Machine-learning estimates for materials that may not exist (not calculations).

Within ML-r²SCAN, Zn/Pt site exchange in YPt5Zn2 (space group I4/mmm, #139) (charge: 0) is found to have a close anti-site pair energy of 0.90 eV.
monolayer PtS2 on Sc(10-10) was studied in ML-r2SCAN+rVV10 with HSE06 band edges (remark: this method failed a lab check), where its n-type SBH equals 1.87 eV.
The neutral Vac_O defect in YMo2O4 (space group Fd-3m, #227) (oxygen chemical potential at its upper limit) was studied in ML-r2SCAN+U, where its formation energy E_f equals 5.49 eV.
CdTe (space group F-43m, #216) was studied in ML-r²SCAN, where its average linear thermal expansivity at room temperature equals 5.0 ppm/K.